Au3Ni3Ga6S2 [Pn-3] | ML-r2SCAN | imaginary dielectric function ε2(633 nm) 20.7
Ga7MnNd8O24 [P-1] | ML-r²SCAN+U | ωLO,max at Γ 690 cm-1
Zn4Hf2RuCa [R-3m] | ML-r2SCAN | ρλ 21.2 ×10⁻¹⁶ Ω m²
In5AgSe8 [F-43m] | ML-r²SCAN+rVV10 | Poisson's ratio 0.385
In2Cu2Ca [P-3m1] | ML-r2SCAN | elastic constant C11 99 GPa
K7SrLu2In15O30 [R32] | ML-r2SCAN | inverse volume compressibility 109 GPa
In2AlIrBa [P4/nmm] | ML-r2SCAN | mean atomic volume 25.4 Å^3/atom
MoGaLi2F8 [Cmmm] | ML-r²SCAN+U shifted to the HSE06 gap | estimated E_onset − Eg 1.576 eV
MoRbCl2F8 [Cccm] | ML-r²SCAN+U | separation of the two highest valence bands in the VBM spin channel 0.148 eV
Tm(HCO2)3 [R3m] | ML-r2SCAN | highest polar LO phonon frequency 3073 cm-1
cubic Y2O3(110) covered by rhombohedral RbYS2(11-20) | ML-r²SCAN+rVV10 | shortest distance across the interface 2.19 Å
Mg3Bi10Ir4O29 [Ama2] | ML-r²SCAN+U | energy of the lowest non-ferromagnetic order relative to the ferromagnetic state -18 meV per magnetic atom
TmCo3AgGe3Mo3 [Pc] | ML-PBEsol (remark: 4f moments left out) | net magnetization 0.000 μB/atom
cubic Rb2TeCl6(111) covered by cubic ZnSe(110) | ML-r²SCAN+rVV10 | shortest distance across the interface 2.59 Å
Se17H19IN2O [P-1] | ML-r²SCAN + spin-orbit coupling | energy separation of the spin-split valence bands 0.00 meV
Ag9Mg2Sc [R-3m] | ML-r2SCAN | reflectance (λ = 550 nm) 73.2 %